Machine-learning estimates, not calculations

Formula & Theory & Remark & Work of separation (WoS) [J m-2] \\
\hline
rhombohedral RbHoSe₂ (101̄4) on top of tetragonal CuGaS₂ (110) & surrogate r2SCAN+rVV10 & - & 0.5 \\
stannite Cu₂CdGeTe₄ (103) on top of tetragonal ZrO₂ (101) & surrogate r2SCAN+rVV10 & - & 0.5 \\
cubic LuRh₂ (110) on top of cubic CsBr (110) & surrogate r2SCAN+rVV10 & this method failed a lab check: work of separation & 0.8 \\
monoclinic TaSb₂ (001) on top of cubic Cs₂PbCl₆ (110) & surrogate r2SCAN+rVV10 & this method failed a lab check: work of separation & 1.9 \\
C15 NdPt₂ (100) on top of C15 ZrW₂ (100) & surrogate r2SCAN+rVV10 & - & 5.1 \\
Cmc21 WP2(010) on Pnma NiSi(011) & surrogate r2SCAN+rVV10 & - & 2.9 \\
orthorhombic CaTi₂O₄ (010) on top of orthorhombic SrCaGe (100) & surrogate r2SCAN+rVV10 & this method failed a lab check: work of separation & 1.3 \\
Pm-3m MgPd(111) on Pm-3m NiAl(111) & surrogate r2SCAN+rVV10 & - & 3.2 \\